| Formula | Method | Remark | Density [g/cm³] |
|---|---|---|---|
| glassy Ge3Te45Se52 | ML-r2SCAN+rVV10 | a learned potential made the glass | 5.1 |
| glassy 79ZrO2·21CaO | ML-r2SCAN+rVV10 | a learned potential made the glass | 5.0 |
| amorphous Si50Al30Zn20 oxide | ML-r2SCAN+rVV10 | a learned potential made the glass | 2.9 |
| amorphous Nb74Ge26 oxide | ML-r2SCAN+rVV10 | a learned potential made the glass | 4.0 |
| melt-quenched amorphous W68Ni23B9 | ML-r2SCAN meta-GGA | a learned potential made the glass | 16.4 |
| melt-quenched amorphous Co53Ta12P35 | ML-r2SCAN meta-GGA | a learned potential made the glass | 8.9 |
| glassy 39.8La2O3·35.9ZrO2·16.4Nb2O5·7.8HfO2 | ML-r2SCAN+rVV10 | a learned potential made the glass | 6.0 |
| amorphous P77Ga23 oxide | ML-r2SCAN+rVV10 | a learned potential made the glass | 2.8 |
| glassy 29.5Y2O3·45TiO2·14.7Ta2O5·10.9Nb2O5 | ML-r2SCAN+rVV10 | a learned potential made the glass | 5.5 |
| glassy 76.1SiO2·22.3ZrO2·1.5Ta2O5 | ML-r2SCAN+rVV10 | a learned potential made the glass | 3.0 |
| melt-quenched amorphous Fe61Co20P19 | ML-r2SCAN meta-GGA | a learned potential made the glass | 7.4 |
| amorphous Sn82Si10W8 oxide | ML-r2SCAN+rVV10 | a learned potential made the glass | 6.1 |